{"formula": "VNi₄As₃P₃", "sg": "Pnma", "xc": "ML-r2SCAN+rVV10", "shear elastic modulus [GPa]": 84}
{"formula": "CdSeBi(130) surface", "sg": "C2", "xc": "ML-r2SCAN+rVV10", "surface energy per unit area [J/m²]": 0.4}